Predictions of a model fitted to DFT for real and hypothetical materials:

crystal	space group	theory	density of states at the Fermi level [per eV per atom]
CuSbTe	Cm	ML-DFT (r2SCAN)	0.214